Output of a DFT surrogate for materials that may not exist (not calculations).

ML-DFT (r2SCAN) predicts that Mn2Pd5Sn [Pbam] has a reflectance R(λ_dip) of 55 %.
ML-DFT (r2SCAN) gives tetragonal Ca2Pd4GeAs3 [P-4m2, #115] a reflectance R(λ_dip) of 24 %.
ML-DFT (r2SCAN) gives monoclinic Sc2HfYP4 [P2/m, #10] a reflectance R(λ_dip) of 35 %.
ML-DFT (r2SCAN) predicts that orthorhombic Ti9Fe6Sn14Rh13 [Pnna, #52] has a reflectance R(λ_dip) of 49 %.